About these data: all values are estimated by a machine-learned model of the named method and are neither calculated nor measured. Some random noise has been added.

The ML-predicted HSE06 hybrid DFT result for the binding energy Eb for neutral defects (energy cost of separating the pair) of the In_Si-Hf_i associate in Si is 1.5 eV.
Using ML-predicted r²SCAN+rVV10, we find that the relaxed work of separation for baddeleyite-type HfO2 (-111) coated with Ru (0001), with 4.6 atoms of N per square nanometre at the boundary (remark: this method failed a lab check: a work of adhesion's change between two substrates) is 1.4 J/m².
If you need the dopant segregation energy for P at a site normally held by Si at the interface between Cu and Si (110) (remark: an idealized interface), ML-predicted r2SCAN meta-GGA gives -0.58 eV.
With the ML-predicted HSE06 hybrid DFT functional, the incremental interstitial binding energy for the Mo_i defect added to a vacancy decorated with three In on adjacent substitutional sites in diamond-cubic Ge (Fd-3m) (remark: all defects neutral) works out to about 1.9 eV.
The relaxed separation work (lower of the values for leaving the impurity on the film or on the substrate) obtained with ML-predicted r2SCAN meta-GGA for VB (111) covered first with 7.6e14 atoms/cm² of P and then with TiN (001) (remark: not checked against measurements) is about 0.34 J/m².
Estimated binding energy of the added interstitial for a vacancy decorated with three Se on adjacent substitutional sites in diamond cubic silicon with the Cr interstitial attached (remark: all defects neutral) (ML-predicted HSE06 hybrid DFT): 0.91 eV.
The ML-predicted HSE06 hybrid DFT result for the binding energy of the complex for neutral pair from neutral constituents (isolated defects minus complex) of the H_i–Mg_Ge center in rutile GeO2 is 3.5 eV.
Checked the ML-predicted HSE06 hybrid DFT binding energy (positive if they attract) (between neutral defects) for a vacancy of O next to Fe on Mg's site in MgO (Fm-3m) and got 1.3 eV.
The table lists the ML-predicted r²SCAN+rVV10 work of separation for the Mo (110)/baddeleyite-type HfO2 (111) interface with 6.2e14 atoms/cm² of H (remark: this method failed a lab check: a work of adhesion's change between two substrates) as about 1.21 J/m².
As for Bi at the Ge position next to Ag at the Ge position in zinc-blende SiGe (ordered alloy), the binding energy (neutral pair from neutral constituents, positive if bound) with ML-predicted HSE06 hybrid DFT comes out at 0.85 eV.
Note that the ML-predicted HSE06 hybrid DFT complex binding energy (energy cost of separating the pair) for neutral defects for Pt on Ge's site next to Te on O's site in rutile GeO2 (P42/mnm) is 1.0 eV.
The ML-predicted HSE06 hybrid DFT number for the E_bind (neutral pair from neutral constituents, > 0 is attractive) of a V_{Sb}-Zn_{i} pair in zinc-blende gallium antimonide is 2.6 eV.
In the case of the Cu_i defect placed at the amorphous Hf0.9Si0.1O1.45N0.36-on-SiGe (100) interface (remark: an idealized interface; a learned potential made the glass), the segregation energy (final minus initial energy as the dopant leaves the semiconductor interior for the best interface site) from ML-predicted r2SCAN meta-GGA is -0.37 eV.
With the ML-predicted r2SCAN meta-GGA functional, the segregation energy (best interface site versus semiconductor bulk, negative values favour pile-up) for C on the Ge sublattice at the buried interface of Ru2Si (Co2Si type)-covered Ge (110) (remark: an idealized interface) works out to about -1.1 eV.
For an interstitial F atom at the interface of Si (111) with an overlayer of Y2In (remark: an idealized interface), we find the ML-predicted r2SCAN meta-GGA best-site segregation energy to be -4.52 eV.
According to ML-predicted r2SCAN meta-GGA, the bulk-to-interface segregation energy for Sn substituting for Si at an interface site in the Pd (fcc)/Si (111) stack (remark: an idealized interface) equals -0.4 eV.
System: a defect pair of a vanadium atom occupying a Ga lattice site and a Cl atom occupying a N lattice site in alpha-GaN; functional: ML-predicted HSE06 hybrid DFT; binding energy (neutral defects, positive = bound): 0.7 eV.
The ML-predicted r2SCAN meta-GGA value of the dopant segregation energy (best interface site relative to the semiconductor interior, negative if the interface is preferred) for an extra Au atom between lattice sites at the interface between YIn3 (relaxed from COD 1539399) and Si (100) (remark: an idealized interface) is -3.8 eV.
